Output of a DFT surrogate for known or invented materials (not calculations).

Compound  Theory  Remark  Hole barrier from the first layer into the second [eV]
β-Al0.5In0.5GaO3/β-Al1.5Ga0.5O3 heterostructure on β-AlGaO3(001)  an ML model of a dielectric-dependent hybrid + spin-orbit coupling  this method failed a lab check  0.65
SrZr0.25Sn0.75O3/YLuO3 heterostructure on Ba0.5Sr0.5HfO3(001)  an ML model of a dielectric-dependent hybrid + spin-orbit coupling  this method failed a lab check  -0.99
AgSbO3/Ca0.5Pb0.5ZrO3 heterostructure on SrHf0.25Ti0.75O3(001)  an ML model of a dielectric-dependent hybrid + spin-orbit coupling  this method failed a lab check  -0.54
PbHf0.75Ti0.25O3/NaSbO3 heterostructure on PbSn0.75Ti0.25O3(001)  an ML model of a dielectric-dependent hybrid + spin-orbit coupling  this method failed a lab check  1.41
NaSbO3/AgTa0.5Nb0.5O3 heterostructure on BaSn0.25Ti0.75O3(001)  an ML model of a dielectric-dependent hybrid + spin-orbit coupling  this method failed a lab check  -1.14
Ba0.5Sr0.5Zr0.75Hf0.25O3/KTa0.75Nb0.25O3 heterostructure on Ba0.5Sr0.5Zr0.75Hf0.25O3(001)  an ML model of a dielectric-dependent hybrid + spin-orbit coupling  this method failed a lab check  -0.55
KTaO3/LaScO3 heterostructure on K0.5Ag0.5Ta0.75Sb0.25O3(001)  an ML model of a dielectric-dependent hybrid + spin-orbit coupling  this method failed a lab check  -0.14
β-Ga2O3/β-Al0.75In0.5Ga0.75O3 heterostructure on β-Al1.5In0.25Ga0.25O3(001)  an ML model of a dielectric-dependent hybrid + spin-orbit coupling  this method failed a lab check  -0.20
Ba0.5Sr0.5Zr0.25Hf0.75O3/KTaO3 heterostructure on LaIn0.5Lu0.5O3(001)  an ML model of a dielectric-dependent hybrid + spin-orbit coupling  this method failed a lab check  -0.46
PbTiO3/K0.5Na0.5NbO3 heterostructure on LSAT(001)  an ML model of a dielectric-dependent hybrid + spin-orbit coupling  this method failed a lab check  1.30
β-In0.25Ga1.75O3/β-AlIn0.5Ga0.5O3 heterostructure on β-Al0.75In0.25GaO3(001)  an ML model of a dielectric-dependent hybrid + spin-orbit coupling  this method failed a lab check  -0.02
AgNbO3/PbHf0.75Ti0.25O3 heterostructure on SrTiO3(001)  an ML model of a dielectric-dependent hybrid + spin-orbit coupling  this method failed a lab check  -0.09
SrSnO3/NaSbO3 heterostructure on SrTiO3(001)  an ML model of a dielectric-dependent hybrid + spin-orbit coupling  this method failed a lab check  0.15
La0.5Y0.5ScO3/AgTaO3 heterostructure on SrTiO3(001)  an ML model of a dielectric-dependent hybrid + spin-orbit coupling  this method failed a lab check  -0.63
Y0.5Bi0.5Al0.5Lu0.5O3/Sr0.5Ca0.5SnO3 on Ba0.5Sr0.5Hf0.25Sn0.75O3(001)  an ML model of a dielectric-dependent hybrid + spin-orbit coupling  this method failed a lab check  1.64
Sr0.5Ca0.5SnO3/Sr0.5Pb0.5SnO3 on AgSbO3(001)  an ML model of a dielectric-dependent hybrid + spin-orbit coupling  this method failed a lab check  -1.33
PbHf0.75Sn0.25O3/PbTiO3 heterostructure on GdScO3(001)  an ML model of a dielectric-dependent hybrid + spin-orbit coupling  this method failed a lab check  -0.34
NaSbO3/KTa0.75Nb0.25O3 heterostructure on SrTi0.75Ge0.25O3(001)  an ML model of a dielectric-dependent hybrid + spin-orbit coupling  this method failed a lab check  -0.62
NaTa0.75Sb0.25O3/LaGaO3 heterostructure on CaTiO3(001)  an ML model of a dielectric-dependent hybrid + spin-orbit coupling  this method failed a lab check  -0.51
LaScO3/BaTiO3 heterostructure on K0.5Ag0.5TaO3(001)  an ML model of a dielectric-dependent hybrid + spin-orbit coupling  this method failed a lab check  -0.25
β-Al0.75La0.25GaS3/β-Al0.75Ga1.25O3 on β-Ga2O3(010)  an ML model of a dielectric-dependent hybrid + spin-orbit coupling  this method failed a lab check  0.05
CaSnO3/Sr0.5Pb0.5SnO3 heterostructure on SrSnO3(001)  an ML model of a dielectric-dependent hybrid + spin-orbit coupling  this method failed a lab check  -1.20
β-Al1.5In0.25Ga0.25O3/β-Al0.5In0.5GaO3 heterostructure on β-AlIn0.25Ga0.75O3(−201)  an ML model of a dielectric-dependent hybrid + spin-orbit coupling  this method failed a lab check  -0.62
β-Al0.5Ga1.5O3/β-Al0.5In0.25Ga1.25O3 heterostructure on β-Al0.25Ga1.75O3(−201)  an ML model of a dielectric-dependent hybrid + spin-orbit coupling  this method failed a lab check  -0.19
Sr0.5Ca0.5HfO3/KTa0.25Nb0.75O3 heterostructure on CaTiO3(001)  an ML model of a dielectric-dependent hybrid + spin-orbit coupling  this method failed a lab check  -0.12
SrSn0.5Ti0.5O3/PbTiO3 heterostructure on PrScO3(001)  an ML model of a dielectric-dependent hybrid + spin-orbit coupling  this method failed a lab check  -1.41
PbTiO3/AgSbO3 heterostructure on BaTiO3(001)  an ML model of a dielectric-dependent hybrid + spin-orbit coupling  this method failed a lab check  0.50
β-Al0.5In0.25Ga1.25O3/β-AlIn0.25Ga0.75O3 heterostructure on β-In0.25Ga1.75O3(010)  an ML model of a dielectric-dependent hybrid + spin-orbit coupling  this method failed a lab check  0.17
β-Al0.5In0.5GaO3/β-Al1.25Ga0.75O3 heterostructure on β-In0.25Ga1.75O3(010)  an ML model of a dielectric-dependent hybrid + spin-orbit coupling  this method failed a lab check  0.24
Ca0.5Pb0.5Sn0.5Hf0.5O3/LaAl0.5Sc0.5O3 heterostructure on Ca0.5Pb0.5Zr0.5Ge0.5O3(001)  an ML model of a dielectric-dependent hybrid + spin-orbit coupling  this method failed a lab check  1.00
β-Al1.5In0.5O3/β-AlGaO3 heterostructure on β-Al1.25Ga0.75O3(010)  an ML model of a dielectric-dependent hybrid + spin-orbit coupling  this method failed a lab check  -0.19
PbHfO3/LaAl0.25Lu0.75O3 heterostructure on SrTiO3(001)  an ML model of a dielectric-dependent hybrid + spin-orbit coupling  this method failed a lab check  0.27